Predictions of a model fitted to DFT:

Within ML-r²SCAN, amorphous Te87Ti13 oxide (remark: a learned potential made the glass) is found to have an ε(0) of 24.3.
Ba1 C2 O6 Sr1 (#166) was studied in ML-HSE06, where its predicted E_gap equals 5.87 eV.
Within ML-r2SCAN+rVV10, C12H9Br3W2Zn (#2) is found to have a formation energy of -0.11 eV per atom.
Within ML-r²SCAN, amorphous (BaO)0.503(HfO2)0.354(Al2O3)0.143 (remark: a learned potential made the glass) is found to have an ε(0) of 13.6.
AgNa2InBr4 (P2/m) was studied in ML-r2SCAN+rVV10, where its electron effective mass equals 0.46 mₑ.
B12 F2 H26 O2 Ta2 (#143) was studied in ML-r2SCAN+rVV10, where its hole effective mass equals 9.9 mₑ.
ML GeS/In(101) was studied in ML-r2SCAN+rVV10 with HSE06 band edges (remark: this method failed a lab check), where its Schottky barrier to the conduction band equals 0.81 eV.
Interstitial O diffusion in Bi2 Cu4 O1 (#4) (path: the easiest) was studied in ML-r2SCAN on a learned potential's paths, where its diffusion energy barrier equals 0.67 eV.
Within ML-r²SCAN, the Pd1 Sb1 Se1 (1 1 0) surface (#31) is found to have an Ead of H using r²SCAN of 0.03 eV.
Fd-3m SrPd2(110) on C2/m Zn2V2O7(111) was studied in ML-r2SCAN+rVV10 with HSE06 band edges (remark: this method failed a lab check), where its Schottky barrier to the conduction band equals 0.34 eV.
The (10-14) surface of FeGaO3 (R3c) (from the bulk band edges) was studied in ML-HSE06, where its valence band maximum below the vacuum level equals 8.37 eV.
a MgO(100)/Cu2SiSe3(010) stack was studied in ML-r2SCAN+rVV10 with HSE06 band edges, where its valence-band edge of MgO above that of Cu2SiSe3 equals -1.95 eV.